Formula, Method, Remark, Mass density [g cm⁻³]
a-Zr0.63La0.27B0.1O0.81N0.67, ML-r2SCAN+rVV10, a learned potential made the glass, 5.6
amorphous Si59N41 oxynitride with 33% N, ML-r2SCAN+rVV10, a learned potential made the glass, 3.1
a-S62Ga24Ge14, ML-r2SCAN+rVV10, a learned potential made the glass, 3.2
amorphous Ta88Ge12 oxide, ML-r2SCAN+rVV10, a learned potential made the glass, 7.1
amorphous Ge75Ta25 oxide, ML-r2SCAN+rVV10, a learned potential made the glass, 4.8
amorphous Co92Mn8, ML-r2SCAN, a learned potential made the glass, 8.6
"a-TeO2-TiO2-HfO2 (26 mol% TiO2 and 19 mol% HfO2, balance TeO2)", ML-r2SCAN+rVV10, a learned potential made the glass, 5.8
amorphous Hf87Mg13 oxynitride with 49% N, ML-r2SCAN+rVV10, a learned potential made the glass, 9.5
a-SnO2-HfO2-ZnO (molar ratio 49:35:16), ML-r2SCAN+rVV10, a learned potential made the glass, 7.5
a-SiO2-TeO2-Al2O3 (molar ratio 68.1:23.8:8.1), ML-r2SCAN+rVV10, a learned potential made the glass, 3.1
amorphous Co80Zr13Ta7 alloy, ML-r2SCAN, a learned potential made the glass, 9.3
amorphous Nb6Te83Ge11, ML-r2SCAN+rVV10, a learned potential made the glass, 5.5
amorphous Co42Y35Zr23 alloy, ML-r2SCAN, a learned potential made the glass, 6.2
amorphous Ta2O5-doped SiO2 (9.3 mol% Ta2O5), ML-r2SCAN+rVV10, a learned potential made the glass, 3.1
a-Y2O3-Nb2O5-Al2O3-SnO2 (molar ratio 51.9:24:16.3:7.7), ML-r2SCAN+rVV10, a learned potential made the glass, 5.0
amorphous Ge65Ti22Si13 oxide, ML-r2SCAN+rVV10, a learned potential made the glass, 3.4